Estimated by a model fitted to DFT

At the ML-predicted r2SCAN+rVV10 level, the cubic Ta₃Al₂C(100)/tetragonal diiron boride (001) interface shows a work of separation per unit area of 4.35 J/m².

At the ML-predicted r2SCAN+rVV10 level, Pnma Ni2Si(101) on Pm-3m LuPd(110) shows a work of separation per unit area of 3.35 J/m².

According to ML-predicted r2SCAN+rVV10, the fcc aluminum(100)/rhombohedral copper indium oxide (112̄0) interface (remark: this method failed a lab check: work of separation) has a work of separation per unit area of 1.87 J/m².

According to ML-predicted r2SCAN+rVV10, CuZn(110) on NbN(110) (rock salt structure) (remark: this method has passed no lab check, and failed one on pairs that react) has an interface separation energy of 2.7 J/m².

At the ML-predicted r2SCAN+rVV10 level, the cubic LaPd₃(111)/rhombohedral nickel chloride (0001) interface (remark: this method failed a lab check: work of separation) shows a work of separation per unit area of 0.52 J/m².

At the ML-predicted r2SCAN+rVV10 level, the monoclinic Ni₃Sn₄(100)/orthorhombic AlInN₂(110) [wurtzite (10-10)] interface (remark: this method failed a lab check: work of separation) shows a work of separation per unit area of 2.03 J/m².

At the ML-predicted r2SCAN+rVV10 level, the cubic iridium(111)/fcc cobalt(100) interface shows a work of separation per unit area of 4.91 J/m².

At the ML-predicted r2SCAN+rVV10 level, Pm-3m SmRh(100) on F-43m BP(110) (remark: this method failed a lab check: work of separation) shows a work of separation per unit area of 3.19 J/m².

According to ML-predicted r2SCAN+rVV10, I4/mcm Ba3SiO5(110) on P63/mmc LiNbO2(0001) has a work of separation per unit area of 1.6 J/m².

At the ML-predicted r2SCAN+rVV10 level, the hexagonal LaGa₂(0001)/D0a TaNi₃(001) interface shows a work of separation per unit area of 3.59 J/m².

At the ML-predicted r2SCAN+rVV10 level, the monoclinic Ta₂Se₃(101̄)/cubic niobium-germanium(100) interface shows a work of separation per unit area of 1.91 J/m².

According to ML-predicted r2SCAN+rVV10, P6/mmm TiB2(0001) on Fm-3m SrO(100) (remark: this method failed a lab check: work of separation) has a work of separation per unit area of 1.14 J/m².

At the ML-predicted r2SCAN+rVV10 level, Cd(0001) on IrSi(011) (MnP structure) (remark: this method has passed no lab check, and failed one on pairs that react) shows an interface separation energy of 1.71 J/m².

According to ML-predicted r2SCAN+rVV10, the CsCl-type HoHg(100)/cubic sodium bromide (100) interface (remark: this method failed a lab check: work of separation) has a work of separation per unit area of 0.52 J/m².

At the ML-predicted r2SCAN+rVV10 level, the hexagonal thulium(0001)/half-Heusler yttrium platinum antimonide (110) interface (remark: this method failed a lab check: work of separation) shows a work of separation per unit area of 2.57 J/m².

At the ML-predicted r2SCAN+rVV10 level, the L12 ThRh₃(110)/β-K₂SO₄(100) interface (remark: this method failed a lab check: work of separation) shows a work of separation per unit area of 0.66 J/m².

At the ML-predicted r2SCAN+rVV10 level, the tetragonal tin(100)/orthorhombic thallium(III) fluoride (010) interface (remark: this method failed a lab check: work of separation) shows a work of separation per unit area of 2.45 J/m².

At the ML-predicted r2SCAN+rVV10 level, P63/mmc Pm(0001) on I-42d CuGaS2(101) (remark: this method failed a lab check: work of separation) shows a work of separation per unit area of 2.58 J/m².

According to ML-predicted r2SCAN+rVV10, the L12 VIr₃(100)/orthorhombic germanium selenide (001) interface (remark: this method failed a lab check: work of separation) has a work of separation per unit area of 3.01 J/m².

At the ML-predicted r2SCAN+rVV10 level, the cubic scandium trialuminide (110)/tetragonal barium titanate (100) interface (remark: this method failed a lab check: work of separation) shows a work of separation per unit area of 2.27 J/m².

According to ML-predicted r2SCAN+rVV10, the hexagonal SrAg₅(101̄0)/orthorhombic indium vanadate (010) interface (remark: this method failed a lab check: work of separation) has a work of separation per unit area of 2.05 J/m².

According to ML-predicted r2SCAN+rVV10, P63/mcm Hf5Ge3(0001) on Pnma GeSe(100) (remark: this method failed a lab check: work of separation) has a work of separation per unit area of 2.33 J/m².

According to ML-predicted r2SCAN+rVV10, the cubic LaZn(110)/bcc vanadium(110) interface has a work of separation per unit area of 2.97 J/m².

At the ML-predicted r2SCAN+rVV10 level, Pt3Sn(111) on CaSnO3(001) (orthorhombic perovskite structure) (remark: this method failed a lab check: a work of adhesion's change between two substrates) shows an interface separation energy of 1.38 J/m².

At the ML-predicted r2SCAN+rVV10 level, the orthorhombic AuSn₄(010)/B₂₇-TiB(001) interface shows a work of separation per unit area of 2.81 J/m².

According to ML-predicted r2SCAN+rVV10, the cubic indium antimonide (110)/hexagonal thallium indium disulfide (0001) interface has a work of separation per unit area of 0.23 J/m².

According to ML-predicted r2SCAN+rVV10, the CsCl-type HoHg(111)/rhombohedral yttrium oxyfluoride (0001) interface (remark: this method failed a lab check: work of separation) has a work of separation per unit area of 0.87 J/m².

At the ML-predicted r2SCAN+rVV10 level, Sr(001) on TiSi(210) (FeB structure) (remark: this method has passed no lab check, and failed one on pairs that react) shows an interface separation energy of 1.53 J/m².

According to ML-predicted r2SCAN+rVV10, the β-Mo₂N(001)/orthorhombic rhodium(III) sulfide (100) interface (remark: this method failed a lab check: work of separation) has a work of separation per unit area of 2.43 J/m².

At the ML-predicted r2SCAN+rVV10 level, the tetragonal dihafnium silicide (101)/bcc tantalum(100) interface shows a work of separation per unit area of 4.22 J/m².

At the ML-predicted r2SCAN+rVV10 level, the hexagonal cadmium(0001)/β-KBiS₂(112̄0) interface (remark: this method failed a lab check: work of separation) shows a work of separation per unit area of 0.5 J/m².

At the ML-predicted r2SCAN+rVV10 level, the hexagonal titanium(0001)/cubic Sc₃InN(110) interface shows a work of separation per unit area of 2.45 J/m².